ML-HSE06 hybrid DFT predicts that tetragonal Gd3Y4ScH8O8 in P-4m2 has an estimated energy band gap of 4.06 eV. ML-r2SCAN meta-GGA gives tetragonal Al3Bi4BO12 in I-4 (at a temperature of 300 K) a lattice thermal conductivity without isotope scattering of 1.95 W/(m·K). ML-r2SCAN meta-GGA predicts that orthorhombic Be3CrN4 in Pmn21 has an effective mass of electrons of 2.34 m_e. an ML model of the study of adsorption in HSE06+D4 (starting from r2SCAN+rVV10's structures) gives the (10-10) surface of Ba2Y2BiO7 in P63/mmc an E_ads of HCOO (HSE06+D4) of -1.77 eV. ML-r2SCAN meta-GGA gives a Pt3Y electrode on ZrO2 (remark: a learned potential made the glass; this method failed a lab check) an EWF of 4.41 eV. ML-r2SCAN+rVV10 predicts that glassy La0.54Zn0.33Zr0.09Te0.04O1.4 (remark: a learned potential made the glass) has a ΔE_form of -3.01 eV per atom. ML-r2SCAN meta-GGA gives the (110) surface of ZnSnO4 in I41md a surface energy per unit area of 0.88 J m⁻². ML-HSE06 hybrid DFT gives Br on O's site in RbSm(CO3)2 in C2/c (remark: further charges may be stable; 4f levels left out) a (0/+) donor level above the valence band of 3.60 eV. ML-r2SCAN meta-GGA gives a dilute Ca solute in Cr in Im-3m a solution energy referenced to the solute's elemental chemical potential of 3.74 eV. ML-r2SCAN+rVV10 predicts that HfB2(0001) (P6/mmm)/SrZrO3(001) (Pnma) (remark: this method failed a lab check) has a work of separation of 2.55 J m⁻². ML-r2SCAN meta-GGA gives glassy La0.45Zr0.34Si0.21O1.775 (remark: a learned potential made the glass) an ε_s of 19.9. an ML model of a dielectric-dependent hybrid + spin-orbit coupling predicts that the K0.5Ag0.5NbO3/KNbO3 heterojunction, strained to Sr0.5Pb0.5SnO3 (001) (remark: this method failed a lab check) has a conduction band offset ΔE_c (positive if lower in K0.5Ag0.5NbO3) of -0.04 eV. ML-r2SCAN+rVV10 with HSE06 band edges predicts that ZrS2 monolayer contacted by Cu(111) (remark: this method failed a lab check) has an E_c − E_F at the interface of 0.33 eV. ML-r2SCAN+rVV10 predicts that GeBr2F2 in P42/mcm has a modulus of rigidity (G) of 5.8 GPa. ML-HSE06 hybrid DFT predicts that triclinic Cs8VAs14O3F in P1 has an estimated energy band gap of 1.78 eV. ML-r2SCAN meta-GGA predicts that glassy Ge0.7Hf0.3O2 (remark: a learned potential made the glass) has an ε_s of 9.3. ML-r2SCAN meta-GGA gives orthorhombic La2RhIrAl4 in Amm2 a modulus of rigidity (G) of 38.3 GPa. ML-HSE06 hybrid DFT predicts that orthorhombic OsB2C8 in Ima2 has an estimated energy band gap of 0.54 eV. ML-r2SCAN meta-GGA predicts that melt-quenched amorphous Co41Fe43W16 (remark: a learned potential made the glass) has a density of 10.63 g/cm^3. ML-r2SCAN+rVV10 gives glassy Al0.56B0.32Si0.12O1.56 (remark: a learned potential made the glass) a density of 2.64 g/cm^3. ML-r2SCAN+D4 predicts that trigonal Na9TaBr7Cl7 in P312 has an ε(0) of 6.42. ML-r2SCAN meta-GGA gives amorphous SiO2/HfO2 with an oxide layer of 50% In and 50% Th (remark: a learned potential made the glass; this method failed a lab check; the HfO2 is largely crystalline) a shift in threshold voltage of -0.214 V. an ML model of the study of a defect (r2SCAN+rVV10, against HSE06's band edges) predicts that N at the S position in rhombohedral RbYS2 in R-3m (remark: further charges may be stable) has a defect formation energy (DFE) with E_F at the center of the band gap, under defect-favoring growth conditions of 1.64 eV. ML-r2SCAN meta-GGA gives a neutral Al-site vacancy in tetragonal NbPd2Al3 in P4/mmm (Al-rich) a defect formation energy of 2.02 eV.